Calculated results with some random noise added

approximate HSE06 run on monoclinic ZrO2 [P21/c], Sc on Zr's site next to Ti on Zr's site (remark: the host may rearrange around Sc_Zr–Ti_Zr(+1); the host may rearrange around Sc_Zr–Ti_Zr(+2)) finished: trap level Et − Ev (2+/+) = 0.38 eV
approximate HSE06 run on Si, S-Ni pair (S(Si)–Ni(i)) finished: association energy for neutral pair from neutral constituents (positive means attraction) = -0.02 eV
approximate HSE06 run on MgO, B-B pair (B(Mg)–B(Mg)) finished: association energy for B(Mg)⁺ + B(Mg)⁺ -> (B(Mg)-B(Mg))²⁺ (positive means attraction) = 0.93 eV
approximate r2SCAN run on Al2O3 [R-3c], Si hopping between interstitial positions, corundum, q=+4 (remark: r2SCAN's barrier changed by +0.51 eV from the smaller supercell to the larger, so it may not be converged in the cell's size) finished: 3D migration energy barrier Em = 3.29 eV
approximate HSE06 run on 4H-SiC [P63mc], C on Si's site next to a vacancy of Si (remark: C_Si–v_Si can rearrange into a lower defect; v_Si can rearrange into a lower defect) finished: association energy for C(Si)⁰ + V(Si)²⁻ -> (C(Si)-V(Si))²⁻ (positive means attraction) = 0.09 eV
approximate HSE06 run on GaAs, N-Si pair (N(As)–Si(Ga)) finished: association energy for N(As)⁰ + Si(Ga)⁺ -> (N(As)-Si(Ga))⁺ (positive means attraction) = -0.12 eV
approximate HSE06 run on bixbyite In2O3, vacancy-H pair (V(O)–H(i)) (remark: the atom fills the vacancy) finished: association energy for neutral pair from neutral constituents (positive means attraction) = 0.14 eV
approximate HSE06 run on AlN, Ca-Mg pair (Ca(Al)–Mg(Al)) finished: association energy for EF at the VBM (positive means attraction) = 0.12 eV